These calculated values have been blurred a little, so none is exact

| crystal | system | theory | remark | result |
|---|---|---|---|---|
| wurtzite GaN | nearest-neighbour configuration of Li at a site normally held by Ga and P on the N sublattice | approximate HSE06 | Li_Ga–P_N can rearrange into a lower defect | -1/-2 transition level relative to the CBM (downward) 0.57 eV |
| 4H-SiC | Mg_Si substitutional defect with B on the Si sublattice as its nearest neighbour | approximate HSE06 | B_Si–Mg_Si can rearrange into a lower defect | charge transition level (+1/0) below the conduction band minimum 2.78 eV |
| wurtzite AlN | C_N-Mg_Al pair | approximate HSE06 | - | ε(0/-1) measured down from the conduction band edge 4.21 eV |